Estimates, from a fitted model

For each compound: ML-estimated formation enthalpy [eV/atom]; ML-estimated volume per atom [Å³ per atom]; ML-estimated bulk modulus K [GPa]
Fe1 O6 W1 Zn2 | -1.9 10.89 159
Au1 H3 O3 | -0.62 10.07 29.5
Ba2 Cu3 O7 Sr1 | -1.8 14.16 94
tetragonal H2 N1 V1 (No. 82) | -0.42 7.39 87
Hf₀.₈₂₈Sn₀.₀₉₂Se | -1.3 20.9 98
EuClS | -2.4 23.4 55
Mg2CuI6 | -1.0 34.6 18.6
K2Sb8O13 | -1.6 18.14 28.4
CoH3 (P213) | 0.09 5.85 97
Al3BiPb2O8 | -2.3 15.26 66
Co2 In5 | -0.07 19.42 92
Ag1 F2 I1 O2 | -0.9 15.74 27.4
Pd5 Ti1 | -0.42 14.64 191
LiF2 | -2.0 9.82 33.6
Cl4 Cs1 La1 | -2.7 31.4 24.1
PdTe0.35Bi0.65 | -0.38 21.3 91
Cu1 Mo2 | 0.08 14.39 223
Cl6 Mn1 Na2 | -1.5 23.8 16.0
Fe1 Ge1 Ir1 | -0.23 13.67 199
Mg1 Nb1 | 0.06 19.41 83
Y6Mn2Se11 | -1.8 25.8 61
Ca1 O2 Zn1 | -2.5 12.37 115
cubic P2 Sn1 (No. 205) | -0.11 20.2 60
Ag1 As1 Ge1 O1 | -0.56 19.39 39.6